Within ML-r²SCAN, yttrium lutetium zirconium oxide (YLu5Zr3O15) [#2] (temperature: 300) is found to have an isotopically pure average lattice thermal conductivity at 300 K (r2SCAN, BTE) of 6 W/m·K.
Within ML-r2SCAN+rVV10, Nd2O2Se(01-11) deposited on PtGeSe(010) (remark: this method failed a lab check) is found to have a separation work of 0.6 J/m^2.
lutetium tantalum oxide (Lu3TaO7) [#1] was studied in ML-HSE, where its estimated bandgap equals 5.2 eV.
Within ML-r²SCAN, the (112) surface of CdZnO2 [P-4m2] is found to have a valence band maximum below the vacuum level of 5.8 eV.
Within ML-r²SCAN, KClH2F8 [#12] is found to have an estimated bandgap of 3.9 eV.
double perovskite Sr2CaUO6 was studied in ML-r²SCAN, where its ε_inf equals 3.8.
amorphous WIrTa alloy (atomic ratio W:Ir:Ta = 76:16:8) was studied in ML-r²SCAN (remark: a learned potential made the glass), where its density (d) equals 16.6 g/cm3.
Cl on O's site in Al2SiO5 [Pnnm] (in the growth that favours it most) was studied in ML-r2SCAN with HSE06 band edges (remark: further charges may be stable), where its midgap formation energy equals 1.4 eV.
a-Sr39.2Al8.6O52.2 was studied in ML-r2SCAN with HSE06's shift (remark: a learned potential made the glass; this method failed a lab check), where its estimated Tauc gap equals 4.1 eV.
nickel indium chromium sulfide (NiInCr4S8) [#216] was studied in ML-r²SCAN (remark: without LO-TO splitting), where its highest phonon wavenumber at q = 0 (without LO–TO splitting) equals 387 cm⁻¹.
IrAs3 [Im-3] was studied in ML-r²SCAN, where its static dielectric constant κ equals 21.
Within ML-GGA-PBEsol, Sc17CO6N10 [#12] is found to have a bulk elastic modulus of 203 GPa.